Estimates, from a fitted model

Each compound, then its ML-estimated highest phonon frequency [cm^-1]
NdH5PbO5: 3300
Ni2ScPO6: 990
Cs7Na3V2F21: 590
Y3SbBr6: 220
TlZn2C: 430
GePtO (No. 29): 550
Rb2SiB4O9: 1500
bismuth phosphide: 280